CaInGaSnRh (space group Imm2, No. 44)
functional: ML-r2SCAN meta-GGA
ρλ product along the best axis: 14.2 ×10⁻¹⁶ Ω m²

BaCaZn₅ (space group Pnma, No. 62)
functional: ML-r2SCAN meta-GGA
ρλ product along the best axis: 21.2 ×10⁻¹⁶ Ω m²

C₂WRu₂Si₃ (space group P3m1, No. 156)
functional: ML-r2SCAN meta-GGA
ρλ product along the best axis: 11.5 ×10⁻¹⁶ Ω m²

ScCr2Zn (space group P4mm)
functional: ML-r2SCAN meta-GGA
ρλ product along the best axis: 17.1 ×10⁻¹⁶ Ω m²

Y₂AgMg₃Ga₄ (space group P3̄m1, No. 164)
functional: ML-r2SCAN meta-GGA
ρλ product along the best axis: 16.7 ×10⁻¹⁶ Ω m²

Mg₄PNb₃N₈ (space group R3̄m, No. 166)
functional: ML-r2SCAN meta-GGA
ρλ product along the best axis: 19.3 ×10⁻¹⁶ Ω m²

V₆Mn₅Ru (space group Immm, No. 71)
functional: ML-r2SCAN meta-GGA
ρλ product along the best axis: 12.4 ×10⁻¹⁶ Ω m²

ZrGa₂ (space group P6̄m2, No. 187)
functional: ML-r2SCAN meta-GGA
ρλ product along the best axis: 33.6 ×10⁻¹⁶ Ω m²

MnBe₅Co₄As (space group P4/nmm, No. 129)
functional: ML-r2SCAN meta-GGA
ρλ product along the best axis: 12.0 ×10⁻¹⁶ Ω m²

Sr₇Ca₃Ti₁₀Cu₂ (space group Cmcm, No. 63)
functional: ML-r2SCAN meta-GGA
ρλ product along the best axis: 36.5 ×10⁻¹⁶ Ω m²

HfAu₃ (space group P4/nmm, No. 129)
functional: ML-r2SCAN meta-GGA
ρλ product along the best axis: 12.5 ×10⁻¹⁶ Ω m²

Ba₅Ca₂Cd (space group I4/mcm, No. 140)
functional: ML-r2SCAN meta-GGA
ρλ product along the best axis: 52.3 ×10⁻¹⁶ Ω m²

MgZrAgSn (space group Pmmm)
functional: ML-r2SCAN meta-GGA
ρλ product along the best axis: 14.8 ×10⁻¹⁶ Ω m²

SrYZn (space group P4̄2₁m, No. 113)
functional: ML-r2SCAN meta-GGA
ρλ product along the best axis: 23.2 ×10⁻¹⁶ Ω m²

SrHoAl₅Rh₂ (space group Immm, No. 71)
functional: ML-r2SCAN meta-GGA
ρλ product along the best axis: 12.5 ×10⁻¹⁶ Ω m²

MgRuAg (space group I4mm, No. 107)
functional: ML-r2SCAN meta-GGA
ρλ product along the best axis: 11.5 ×10⁻¹⁶ Ω m²

TiRuPtGa (space group I4̄m2, No. 119)
functional: ML-r2SCAN meta-GGA
ρλ product along the best axis: 5.53 ×10⁻¹⁶ Ω m²

Ti2Ta8Ru (space group C2/m)
functional: ML-r2SCAN meta-GGA
ρλ product along the best axis: 7.9 ×10⁻¹⁶ Ω m²

Pd₃SnIn (space group Cm, No. 8)
functional: ML-r2SCAN meta-GGA
ρλ product along the best axis: 10.8 ×10⁻¹⁶ Ω m²

S₄Bi₅ (space group C2/m, No. 12)
functional: ML-r2SCAN+rVV10
ρλ product along the best axis: 21.2 ×10⁻¹⁶ Ω m²

GaY3Cu4 (space group Pmm2)
functional: ML-r2SCAN meta-GGA
ρλ product along the best axis: 12.2 ×10⁻¹⁶ Ω m²

Ru₃Al₅ (space group Cmmm, No. 65)
functional: ML-r2SCAN meta-GGA
ρλ product along the best axis: 13.4 ×10⁻¹⁶ Ω m²

LaAg₂BiAsPd₃ (space group P6₃/mmc, No. 194)
functional: ML-r2SCAN meta-GGA
ρλ product along the best axis: 16.0 ×10⁻¹⁶ Ω m²

LaFe₄Ga₈ (space group I4/mmm, No. 139)
functional: ML-r2SCAN meta-GGA
ρλ product along the best axis: 16.3 ×10⁻¹⁶ Ω m²

BaCa₂LaGa₄Pd₄ (space group P1̄, No. 2)
functional: ML-r2SCAN meta-GGA
ρλ product along the best axis: 16.1 ×10⁻¹⁶ Ω m²

La₃Ni₂Rh₂Si₄ (space group Immm, No. 71)
functional: ML-r2SCAN meta-GGA
ρλ product along the best axis: 14.9 ×10⁻¹⁶ Ω m²

Sc₄Zn₂Ge₅ (space group P2/m, No. 10)
functional: ML-r2SCAN meta-GGA
ρλ product along the best axis: 15.2 ×10⁻¹⁶ Ω m²

CaCrGa₅ (space group P4/mmm, No. 123)
functional: ML-r2SCAN meta-GGA
ρλ product along the best axis: 14.1 ×10⁻¹⁶ Ω m²

BaYTe₂Se (space group Imm2, No. 44)
functional: ML-r2SCAN+rVV10
ρλ product along the best axis: 16.6 ×10⁻¹⁶ Ω m²

YAu2Sb2 (space group P21/m)
functional: ML-r2SCAN meta-GGA
ρλ product along the best axis: 21.3 ×10⁻¹⁶ Ω m²

Si2MoPt3Rh (space group C2/m)
functional: ML-r2SCAN meta-GGA
ρλ product along the best axis: 14.9 ×10⁻¹⁶ Ω m²

AcMgTe₂ (space group Amm2, No. 38)
functional: ML-r2SCAN+rVV10
ρλ product along the best axis: 89 ×10⁻¹⁶ Ω m²